Estimates, from a fitted model

Columns: ML-estimated volume per atom [Å³]; ML-estimated energy of formation [eV/at.]; ML-estimated modulus of rigidity [GPa]; ML-estimated melting point [K]; ML-estimated bulk modulus B [gigapascals]
C2/m La₄Ga₂₁Ni₁₀: 16.3, -0.52, 53, 1282, 110
SbH₆B₂F₅: 12.2, -1.34, 4.41, 287, 9
BaLa2MnSe5: 27, -1.97, 26.8, 1684, 51
CsCl-type LuCu: 19.4, -0.24, 39.6, 1357, 80
BaNi₂H₈Te: 12.1, -0.30, 16.5, 725, 27
Ca₃BCNBr₂: 21, -1.42, 22.2, 1355, 43
SiAl5H5BrClO4: 14.9, -1.67, 21.5, 1023, 36
ErHSeO₅: 11.9, -1.96, 36.0, 1065, 78